Machine-learning estimates, not calculations

Task: estimate the ML-predicted HSE06 result for I$_{\mathrm{O}}$-Zn$_{\mathrm{Sn}}$ in romarchite (stannous oxide) (remark: shallow levels aren't counted).
Answer: transition level above valence band (0/-1) 0.31 eV

Task: estimate the ML-HSE06 result for N$_{\mathrm{O}}$-Re$_{\mathrm{Si}}$ in quartz (silicon dioxide) in P3$_2$21 (remark: shallow levels aren't counted).
Answer: transition level above valence band (-1/-2) 7.52 eV

Q: What does ML-estimated HSE06 give for In on Y's site next to Si on Y's site in cubic Y2O3 in Ia-3 (remark: shallow levels aren't counted)?
A: The transition level above valence band (-1/-2) is 5.18 eV.

Q: What does surrogate HSE06 give for Ge on Al's site next to Mn on Al's site in wurtzite AlN in P63mc (remark: shallow levels aren't counted)?
A: The transition level above valence band (+2/+1) is 0.8 eV.

Task: estimate the surrogate HSE06 result for Cl$_{\mathrm{S}}$-Mo$_{\mathrm{i}}$ in molybdenite (molybdenum(IV) sulfide) in P6$_3$/mmc (remark: shallow levels aren't counted).
Answer: transition level above valence band (+2/+1) 0.38 eV

Task: estimate the ML-estimated HSE06 result for P$_{\mathrm{O}}$-Co$_{\mathrm{i}}$ in α-aluminium oxide in R$\bar{3}$c (remark: shallow levels aren't counted).
Answer: transition level above valence band (+1/0) 4.2 eV

Q: What does ML-predicted HSE06 give for Ca$_{\mathrm{Ga}}$-Y$_{\mathrm{Ga}}$ in β-gallia in C2/m (remark: shallow levels aren't counted)?
A: The transition level above valence band (0/-1) is 0.85 eV.

Task: estimate the ML-estimated HSE06 result for Ba on In's site next to Cl on O's site in bixbyite In2O3 in Ia-3 (remark: shallow levels aren't counted).
Answer: transition level above valence band (+1/0) 0.51 eV